Surrogate-model predictions

ML-estimated r²SCAN+rVV10 run on cadmium(0001) on calcium zirconate (001) (orthorhombic perovskite type) (remark: this method failed a lab check: a work of adhesion's change between two substrates) finished: work of separation = 0.6 J/m²
ML-estimated r²SCAN+rVV10 run on Pm-3m barium zirconate (110) covered by Cmcm CaTi2O4(001) (remark: this method failed a lab check: work of separation) finished: work of separation = 1.2 J/m²
ML-estimated r²SCAN+rVV10 run on Pm-3m VIr3(111) on Pm-3m YbIn(110) finished: work of separation = 3.3 J/m²
ML-estimated r²SCAN+rVV10 run on F-43m indium arsenide (110) covered by Im-3 cobalt triantimonide (110) finished: work of separation = 1.2 J/m²
ML-estimated r²SCAN+rVV10 run on I41/amd tin(101) covered by Fd-3m LiGa(111) finished: work of separation = 1.1 J/m²
ML-estimated r²SCAN+rVV10 run on P4/mmm NbIr(110) on P6/mmm AlB2(10-11) finished: work of separation = 4.6 J/m²
ML-estimated r²SCAN+rVV10 run on P63/mmc Zr3Al3C5(0001) covered by P-62m palladium silicide (0001) finished: work of separation = 2.9 J/m²
ML-estimated r²SCAN+rVV10 run on P63/mcm Y5Si3(0001) covered by P63/mmc AuSn(0001) finished: work of separation = 3.3 J/m²
ML-estimated r²SCAN+rVV10 run on Ga(010) on VC(001) (rock salt structure) (remark: this method has passed no lab check, and failed one on pairs that react) finished: work of separation = 1.5 J/m²
ML-estimated r²SCAN+rVV10 run on P42/m La2Pd2O5(100) on F-43m InP(110) finished: work of separation = 1.1 J/m²
ML-estimated r²SCAN+rVV10 run on I4/mmm Sr3Ti2O7(001) covered by Pca21 PtGeSe(010) finished: work of separation = 0.5 J/m²
ML-estimated r²SCAN+rVV10 run on Fdd2 gold(III) oxide (110) covered by R-3m NaInSe2(11-20) finished: work of separation = 2.1 J/m²
ML-estimated r²SCAN+rVV10 run on P6/mmm scandium diboride (0001) covered by Pnnm platinum digermanide (101) finished: work of separation = 3.5 J/m²
ML-estimated r²SCAN+rVV10 run on P-3m1 Li2CeP2(0001) covered by Pm-3m TbZn(110) (remark: this method failed a lab check: work of separation) finished: work of separation = 1.3 J/m²
ML-estimated r²SCAN+rVV10 run on P63/mmc Ti2GaN(10-10) on Pmmn CuTe(001) finished: work of separation = 0.8 J/m²
ML-estimated r²SCAN+rVV10 run on I-42d silver gallium selenide (110) covered by P6/mmm LaCu2(10-11) (remark: this method failed a lab check: work of separation) finished: work of separation = 1.8 J/m²
ML-estimated r²SCAN+rVV10 run on Im-3m molybdenum(111) covered by I4/m Zr5Te4(110) finished: work of separation = 2 J/m²
ML-estimated r²SCAN+rVV10 run on Pmmn CuTe(001) on P42/nmc Nb4O5(101) finished: work of separation = 1.5 J/m²
ML-estimated r²SCAN+rVV10 run on Pnma tin monosulfide (100) covered by F-43m indium arsenide (110) finished: work of separation = 0.3 J/m²
ML-estimated r²SCAN+rVV10 run on P3121 beryllium fluoride (01-11) covered by I-42d silver indium sulfide (110) finished: work of separation = 0.6 J/m²
ML-estimated r²SCAN+rVV10 run on P-31m Ta2N(10-10) on Pm-3m LaZn(110) finished: work of separation = 3.1 J/m²
ML-estimated r²SCAN+rVV10 run on P-421m AgYTe2(001) covered by Fm-3m lead telluride (100) finished: work of separation = 0.4 J/m²
ML-estimated r²SCAN+rVV10 run on Cc Cu2GeSe3(010) on F-43m SiGe(110) finished: work of separation = 2 J/m²
ML-estimated r²SCAN+rVV10 run on Pnma iridium monosilicide (011) covered by Fd-3m LiZn(111) finished: work of separation = 2.3 J/m²